Estimated by a model fitted to DFT

| crystal | method | remark | work of separation [J/m²] |
|---|---|---|---|
| TaC(100) on Rh(110) | ML-estimated r2SCAN+rVV10 | - | 3.59 |
| Cu3Au(110) on BaF2(110) | ML-estimated r2SCAN+rVV10 | this method failed a lab check: work of separation | 0.55 |